Compound	Symmetry	Case	Functional	Remark	Result
InAlP2(001)/Nb5Si3 interface	-	-	ML-r2SCAN with HSE06 band edges	this method failed a lab check	hole barrier 1.19 eV
K2ThCl8	C2/m	-	ML-r2SCAN + spin-orbit coupling	-	conduction spin splitting coefficient α 0.0000 eV Å
intermetallic La12Cu7NiPd12	No. 63	neutral V_Pd, Pd-rich growth conditions	ML-r2SCAN meta-GGA	-	unrelaxed formation energy 1.65 eV
radium zirconium sulfide (Ra3Zr2S7)	No. 139	-	ML-r2SCAN+rVV10	-	distance to the next conduction band 0.13 eV